Rough figures, taken from calculations and perturbed at random

Crystal	Space group	System	Theory	Remark	Result
InGaZnO$_{4}$	#10	nearest-neighbor Li$_{\mathrm{Zn}}$–Si$_{\mathrm{Ga}}$ pair, ordered alloy	approximate HSE06	-	binding energy of the complex (> 0 is attractive) for Li$_{\mathrm{Zn}}^{-}$ + Si$_{\mathrm{Ga}}^{+}$ → (Li$_{\mathrm{Zn}}$–Si$_{\mathrm{Ga}}$)$^{0}$ 0.32 eV
HfO$_{2}$	#29	nearest-neighbor F$_{\mathrm{O}}$–Va$_{\mathrm{O}}$ pair	approximate HSE06	-	binding energy of the complex (> 0 is attractive) for neutral defects 0.61 eV
diamond cubic Si	Fd-3m	N on Si's site next to interstitial C	approximate HSE06	-	binding energy of the complex (> 0 is attractive) for neutral defects 3.3 eV
tetragonal SrTiO3	I4/mcm	Al on Ti's site next to La on Sr's site	approximate HSE06	sensitive to the host's soft mode; the perfect host can distort, which the reference lacks	binding energy of the complex (> 0 is attractive) for Al$_{\mathrm{Ti}}^{+}$ + La$_{\mathrm{Sr}}^{+}$ → (Al$_{\mathrm{Ti}}$–La$_{\mathrm{Sr}}$)$^{2+}$ 0.05 eV
4H-SiC	P63mc	B on C's site next to Ga on Si's site	approximate HSE06	-	binding energy of the complex (> 0 is attractive) for neutral defects 1.71 eV
A-La$_{2}$O$_{3}$	-	nearest-neighbor Y$_{\mathrm{La}}$–H$_{\mathrm{i}}$ pair	approximate HSE06	-	binding energy of the complex (> 0 is attractive) for neutral defects 0.47 eV
monoclinic ZrO$_{2}$	#14	nearest-neighbor Va$_{\mathrm{O}}$–Va$_{\mathrm{O}}$ pair	approximate HSE06	-	binding energy of the complex (> 0 is attractive) for Va$_{\mathrm{O}}^{0}$ + Va$_{\mathrm{O}}^{+}$ → (Va$_{\mathrm{O}}$–Va$_{\mathrm{O}}$)$^{+}$ 0.39 eV
C	#227	nearest-neighbor Mg$_{\mathrm{C}}$–Va$_{\mathrm{C}}$ pair	approximate HSE06	-	binding energy of the complex (> 0 is attractive) for neutral defects 8.97 eV
HfZrO$_{4}$	#7	nearest-neighbor Ga$_{\mathrm{Hf}}$–Ga$_{\mathrm{Hf}}$ pair, ordered alloy	approximate HSE06	some electrons of Ga_Hf–Ga_Hf(-4) may be the host's own; some electrons of Ga_Hf(-3) may be the host's own; the host may rearrange around Ga_Hf(-3)	binding energy of the complex (> 0 is attractive) for Fermi energy at the conduction band edge -0.5 eV
ZnO	-	nearest-neighbor Al$_{\mathrm{Zn}}$–F$_{\mathrm{O}}$ pair	approximate HSE06	-	binding energy of the complex (> 0 is attractive) for Fermi energy at the valence band edge -0.94 eV
corundum (Al$_{2}$O$_{3}$)	-	nearest-neighbor Zn$_{\mathrm{Al}}$–Va$_{\mathrm{O}}$ pair	approximate HSE06	-	binding energy of the complex (> 0 is attractive) for Zn$_{\mathrm{Al}}^{0}$ + Va$_{\mathrm{O}}^{2+}$ → (Zn$_{\mathrm{Al}}$–Va$_{\mathrm{O}}$)$^{2+}$ 0.18 eV
zinc-blende BN	-	nearest-neighbor O$_{\mathrm{N}}$–H$_{\mathrm{i}}$ pair	approximate HSE06	-	binding energy of the complex (> 0 is attractive) for O$_{\mathrm{N}}^{+}$ + H$_{\mathrm{i}}^{-}$ → (O$_{\mathrm{N}}$–H$_{\mathrm{i}}$)$^{0}$ 2.16 eV